Q: What does ML-r²SCAN give for NbFe6Ir (I4/mmm)?
A: The predicted band gap is 0.0 eV.

Q: What does ML-r²SCAN give for Mg1 Se2 Sn1 (R-3m, rhombohedral)?
A: The predicted band gap is 0.4 eV.

Task: estimate the ML-r²SCAN result for Gd1 La1 O5 Si1 (Pca21, orthorhombic).
Answer: predicted band gap 4.5 eV

Q: What does ML-r²SCAN+rVV10 give for Cu1 Pd6 Se2 (Fmmm, orthorhombic)?
A: The predicted band gap is 0.0 eV.

Task: estimate the ML-r²SCAN+rVV10 result for Bi2 P1 Sn4 (R-3m, rhombohedral).
Answer: predicted band gap 0.0 eV

Task: estimate the ML-r²SCAN result for Hf2Al9Cr2B4Ir2Pd3 (R3m).
Answer: predicted band gap 0.0 eV

Task: estimate the ML-LDA result for Mg1 Sc1 Zn10 (P2/m, monoclinic).
Answer: predicted band gap 0.0 eV

Q: What does ML-r²SCAN give for Ag4 Au1 Cu14 Pd1 Sr1 (Cmm2, orthorhombic)?
A: The predicted band gap is 0.0 eV.

Q: What does ML-r²SCAN+D4 give for LiAgNi2Si2O6(OH)2 (P1)?
A: The predicted band gap is 2.0 eV.

Q: What does ML-PBEsol give for Ba7 Ir1 Nb4 O19 (I41/a, tetragonal)?
A: The predicted band gap is 0.2 eV.

Task: estimate the ML-r²SCAN result for La2 P2 Pd15 (R-3m, rhombohedral).
Answer: predicted band gap 0.0 eV

Q: What does ML-r²SCAN+rVV10 give for HfZnIn2Ga (P63mc)?
A: The predicted band gap is 0.0 eV.

Task: estimate the ML-r²SCAN+rVV10 result for Ba3SrHf4Al8O24 (P1).
Answer: predicted band gap 5.1 eV

Task: estimate the ML-r²SCAN result for C3 Si4 Sr4 (P1, triclinic).
Answer: predicted band gap 0.0 eV

Q: What does ML-r²SCAN give for Co1 Fe1 Ge2 Mn2 (Pmma, orthorhombic)?
A: The predicted band gap is 0.0 eV.

Task: estimate the ML-r²SCANh result for Li5 Mg1 Mn1 Se4 (Pmmn, orthorhombic).
Answer: predicted band gap 2.7 eV